Q: What does ML-r2SCAN+rVV10 give for zinc silicon oxide glass (Si/(Zn+Si) = 0.15) (remark: a learned potential made the glass)?
A: The density is 4.94 g/cm³.

Q: What does ML-DFT-r2SCAN give for amorphous Fe54B32Ga9H5 (remark: a learned potential made the glass)?
A: The density is 6.94 g/cm³.

Task: estimate the ML-r2SCAN+rVV10 result for Ga–Se–S glass (20 at.% Ga, 38 at.% Se and 42 at.% S) (remark: a learned potential made the glass).
Answer: density 3.54 g/cm³

Q: What does ML-r2SCAN+rVV10 give for amorphous Zr66La27Hf7 oxide (remark: a learned potential made the glass)?
A: The density is 5.98 g/cm³.

Task: estimate the ML-r2SCAN+rVV10 result for germanium hafnium oxide glass (Ge0.87Hf0.13O2) (remark: a learned potential made the glass).
Answer: density 4.29 g/cm³

Q: What does ML-r2SCAN+rVV10 give for amorphous Si97Ni3 oxynitride with 64% N (remark: a learned potential made the glass)?
A: The density is 2.91 g/cm³.

Task: estimate the ML-r2SCAN+rVV10 result for hafnium silicon oxide glass (Hf0.98Si0.02O2) (remark: a learned potential made the glass).
Answer: density 9.39 g/cm³

Task: estimate the ML-DFT-r2SCAN result for Co–Ni–Ta–B glass (59 at.% Co, 18 at.% Ni, 18 at.% Ta and 5 at.% B) (remark: a learned potential made the glass).
Answer: density 11.10 g/cm³